Machine-learning estimates (not first-principles results)

When CoRh₂Au₄Zn₅ [P4/mmm] is calculated with ML-r2SCAN, the magnetic moment is 0.001 μB/atom. When La₂B₃C₂ [Cmmm] is calculated with ML-r2SCAN, the lowest plasmon is 13.0 eV.